These calculated values have been blurred a little, so none is exact.

Checked the approximate hybrid DFT (HSE06) association energy for (V_{Sn}–H_{i})[+] from V_{Sn}[0] + H_{i}[+] (positive if bound) for a vacancy of Sn next to interstitial H in rutile SnO2 (P42/mnm) (remark: v_Sn–H_i(+1) can rearrange into a lower defect; the host may rearrange around v_Sn–H_i(+1); v_Sn–H_i can rearrange into a lower defect; v_Sn(0) can rearrange into a lower defect; the host may rearrange around v_Sn(0); v_Sn can rearrange into a lower defect) and got about 1.98 eV.
For a system consisting of S_{O}–O_{i} in monoclinic gallium oxide (remark: S_O–O_i(+4) can rearrange into a lower defect; S_O–O_i(+4) may not be converged; the host may rearrange around S_O–O_i(+4); S_O(+4) may not be converged; the host may rearrange around S_O(+4)), the approximate PBE0 association energy for (S_{O}–O_{i})[4+] from S_{O}[4+] + O_{i}[0] (positive if bound) is 0.9 eV.
Density functional theory with approximate hybrid DFT (HSE06) puts the association energy for (Mg_{Si}–S_{O})[-] from Mg_{Si}[-] + S_{O}[0] (positive if bound) for Mg_{Si}–S_{O} in α-quartz silica at about 2.30 eV.
Question: For Cl on O's site next to Y on Zr's site in monoclinic ZrO2 (P21/c) (remark: the host may rearrange around Cl_O(+3); the host may rearrange around Y_Zr(+1)), what is the association energy for Fermi level at the host's own trapped hole's level (positive if bound) in approximate hybrid DFT (HSE06)? Answer: 0.5 eV.
In the approximate DFT (r2SCAN) description of Sr_{Zr}–Ta_{Zr} in monoclinic zirconia (remark: the host may rearrange around Sr_Zr–Ta_Zr(+1); the host may rearrange around Sr_Zr(0)), the association energy for (Sr_{Zr}–Ta_{Zr})[+] from Sr_{Zr}[0] + Ta_{Zr}[+] (positive if bound) is 0.15 eV.
For the association energy for p-type limit, EF = Ev (positive if bound) of B_{C}–B_{Si} in 4H-silicon carbide (P63mc, no. 186), approximate hybrid DFT (HSE06) yields 2.1 eV.
Modelling Ga_{In}–Ti_{In} in bixbyite indium oxide with approximate DFT (r2SCAN), one finds that the association energy for (Ga_{In}–Ti_{In})[+] from Ga_{In}[0] + Ti_{In}[+] (positive if bound) is -0.41 eV.
Approximate PBE0 puts the association energy for (F_{O}–Zr_{La})[2+] from F_{O}[+] + Zr_{La}[+] (positive if bound) for F_{O}–Zr_{La} in hexagonal lanthanum oxide (P-3m1, no. 164) at 0.17 eV.
Approximate hybrid DFT (HSE06) | N_{O}–Na_{i} in low quartz (silica) | association energy for EF = Ev + Eg/2 (positive if bound) | 1.2 eV
Going by approximate DFT (r2SCAN), the association energy for (Li_{Al}–Si_{Al})[+] from Li_{Al}[0] + Si_{Al}[+] (positive if bound) for Li_{Al}–Si_{Al} in AlN (aluminum nitride) should be 0.4 eV.
[approximate hybrid DFT (HSE06)] The association energy for n-type limit, EF = Ec (positive if bound) for La_{Hf}–N_{O} in ordered Hf0.5Zr0.5O2 (Pc, no. 7, alloy with ordered site occupancy) is -0.1 eV.
The entry for W_{Hf}–Y_{Zr} in ordered Hf0.5Zr0.5O2 (Pc, no. 7, alloy with ordered site occupancy) records the approximate DFT (r2SCAN) association energy for (W_{Hf}–Y_{Zr})[-] from W_{Hf}[0] + Y_{Zr}[-] (positive if bound) as 0.1 eV.
Modelling N_{O}–Ta_{Hf} in ordered Hf0.5Zr0.5O2 (Pc, no. 7, alloy with ordered site occupancy) (remark: some electrons of N_O–Ta_Hf(-5) may be the host's own; N_O–Ta_Hf(-5) may not be converged; some electrons of Ta_Hf(-4) may be the host's own) with approximate DFT (r2SCAN), one finds that the association energy for (N_{O}–Ta_{Hf})[5-] from N_{O}[-] + Ta_{Hf}[4-] (positive if bound) is -0.31 eV.
Turning to V_{Zr}–H_{i} in ordered Hf0.5Zr0.5O2 (Pc, no. 7, alloy with ordered site occupancy) (remark: the host may rearrange around v_Zr–H_i(+1); v_Zr(0) can rearrange into a lower defect; the host may rearrange around v_Zr(0); v_Zr can rearrange into a lower defect), the approximate hybrid DFT (HSE06) association energy for (V_{Zr}–H_{i})[+] from V_{Zr}[0] + H_{i}[+] (positive if bound) amounts to 1.2 eV.
The approximate hybrid DFT (HSE06) value of the association energy for p-type limit, EF = Ev (positive if bound) for Ga_{Zn}–H_{i} in ZnO (zinc oxide) is about -0.8 eV.
